# Machine-learning estimates for possibly hypothetical materials (not calculations)

When H₂GeSiO₂N₂ (Pmn2₁) is calculated with an ML model of a calculation of effective masses (r2SCAN on HSE06's structure, without spin-orbit coupling), the mean hole effective mass mh* is 2.19 m_0.
We ran ML-r2SCAN on Sc₃ZnSbN₂ (P6₃/mmc) and found that its E_form is -1.37 eV per atom.
We ran ML-r2SCAN+rVV10 on Cu3NbTe2F2 (I-42d) and found that its G-modulus is 19.4 GPa.
When a (1 1 1)-oriented surface of Sr₂HoZn₂Cu₄Ir₆Pt₃ (Cmmm) is calculated with ML-RPBE, the adsorption energy of atomic carbon at the GGA-RPBE level is 1.67 eV.
We ran ML-r2SCAN+rVV10 on MgIn4SnS8 (R3m) and found that its G-modulus is 17.5 GPa.
When Zr2TiCoSb3 (C2/m) is calculated with ML-r2SCAN, the E_form is -0.63 eV per atom.
We ran ML-r2SCAN with HSE06's shift on a-Se-Sb-Te-Ge (26 at.% Sb, 21 at.% Te and 14 at.% Ge, balance Se) (remark: a learned potential made the glass; this method failed a lab check) and found that its predicted optical band gap (Tauc) is 1.05 eV.
We ran ML-r2SCAN on C/Lu site exchange in Lu₃Ni₉Sb₄C₈ (Ibam) (charge: 0) and found that its formation energy of a pair of neighbouring anti-site defects is 5.76 eV.